# Surrogate-model predictions for possibly hypothetical materials (not calculations)

NiSi₂(111)/single-layer WSSe (S side down) by ML-r²SCAN+rVV10 with HSE06 band edges (remark: this method failed a lab check) => n-SBH 0.54 eV
monolayer SnSe2 on Al(110) by ML-r²SCAN+rVV10 with HSE06 band edges (remark: this method failed a lab check) => n-SBH 0.43 eV
TaS₂/single-layer BiOCl by ML-r²SCAN+rVV10 with HSE06 band edges (remark: this method failed a lab check) => n-SBH 1.42 eV
monolayer SnSe2 on Pt(100) by ML-r²SCAN+rVV10 with HSE06 band edges (remark: this method failed a lab check) => n-SBH 0.16 eV
TaC(100)/single-layer WSi₂N₄ by ML-r²SCAN+rVV10 with HSE06 band edges (remark: this method failed a lab check) => n-SBH 0.39 eV
Sb(011̄2)/single-layer phosphorene by ML-r²SCAN+rVV10 with HSE06 band edges (remark: this method failed a lab check) => n-SBH 0.50 eV
Td-WTe₂/single-layer HfSe₂ by ML-r²SCAN+rVV10 with HSE06 band edges (remark: this method failed a lab check) => n-SBH 0.22 eV
monolayer MoSSe (Se side down) on Nb2CS2 by ML-r²SCAN+rVV10 with HSE06 band edges (remark: this method failed a lab check) => n-SBH 1.73 eV
Pd(110)/single-layer SnS by ML-r²SCAN+rVV10 with HSE06 band edges (remark: this method failed a lab check) => n-SBH 0.95 eV
Ir(111)/single-layer HfSe₂ by ML-r²SCAN+rVV10 with HSE06 band edges (remark: this method failed a lab check) => n-SBH 0.43 eV
NbN(100)/single-layer PdS₂ by ML-r²SCAN+rVV10 with HSE06 band edges (remark: this method failed a lab check) => n-SBH 0.80 eV
monolayer PbI2 on Pt(111) by ML-r²SCAN+rVV10 with HSE06 band edges (remark: this method failed a lab check) => n-SBH 0.59 eV